Estimates, from a fitted model

LiY0.18Lu0.82F4: ML-estimated thermal conductivity = 3.5 W/(m K)
Al0.93B0.07N: ML-estimated thermal conductivity = 16 W/(m K)
AsIrZr: ML-estimated thermal conductivity = 3.2 W/(m K)
Be0.4Mg0.6P: ML-estimated thermal conductivity = 2.9 W/(m K)
LaYTe3: ML-estimated thermal conductivity = 1.0 W/(m K)
Tl0.99Cs0.01V5Se8: ML-estimated thermal conductivity = 2.8 W/(m K)
Ba0.94Y0.06MnS3 (P4mm): ML-estimated thermal conductivity = 1.0 W/(m K)
Ti0.92Y0.08O1.926 (Fm-3m): ML-estimated thermal conductivity = 6.3 W/(m K)